According to ML-r2SCAN+rVV10, a neutral Se monovacancy in Ag2GeS2Se in C2 (Se-rich limit) has a defect formation enthalpy ΔHf of 1.43 eV. According to ML-r2SCAN, a neutral Sr vacancy in Sr2RhZn3Ga4 in P-4m2 (Sr-rich) has a defect formation enthalpy ΔHf of 3.31 eV. According to ML-r2SCANh, a neutral Te vacancy in Sr5Ca27Al2Bi6Te20 in Cmce (Te-rich) has a defect formation enthalpy ΔHf of 4.48 eV. At the ML-r2SCAN level, a neutral Ge monovacancy in GeMg2S4 in I-42m (Ge-rich limit) shows a defect formation enthalpy ΔHf of 3.82 eV. According to ML-r2SCAN+rVV10, a neutral O monovacancy in Cs2Ge2O3 in C2/c (O-rich limit) has a defect formation enthalpy ΔHf of 4.34 eV. According to ML-r2SCAN, a neutral La monovacancy in GeHLaTa in P4/nmm (La-rich limit) has a defect formation enthalpy ΔHf of 4.37 eV. According to ML-r2SCAN+rVV10, a neutral Cd vacancy in Cd7Cr22S40 in C2 (Cd-rich) has a defect formation enthalpy ΔHf of 1.94 eV. According to ML-r2SCAN, a neutral Sr vacancy in Sr5Ge8O21 in C2/c (Sr-rich) has a defect formation enthalpy ΔHf of 10.63 eV. At the ML-r2SCAN+rVV10 level, a neutral Te vacancy in In2PuTe in P4/mmm (Te-rich) shows a defect formation enthalpy ΔHf of 2.71 eV. At the ML-r2SCAN+rVV10 level, a neutral As vacancy in In8SbAs7 in F-43m (As-rich) shows a defect formation enthalpy ΔHf of 2.58 eV. According to ML-r2SCAN, a neutral Sc vacancy in La2ScPt3Si4 in P-4m2 (Sc-rich) has a defect formation enthalpy ΔHf of 3.08 eV. According to ML-r2SCAN+rVV10, a neutral In monovacancy in silver indium telluride AgInTe2 in R-3m (In-rich limit) has a defect formation enthalpy ΔHf of 1.36 eV.